Estimated by a model fitted to DFT

Task: estimate the estimated HSE06 result for a V_Al vacancy beside P replacing a N atom in wurtzite AlN (remark: shallow levels aren't counted).
Answer: +3/+2 ionization level above the VBM 1.5 eV

Task: estimate the ML-predicted HSE06 result for a complex of substitutional Si on the B site and the Ge-on-B substitution at nearest-neighbour separation in h-BN in P63/mmc (remark: shallow levels aren't counted).
Answer: (0/-1) level measured from the valence band maximum 4.38 eV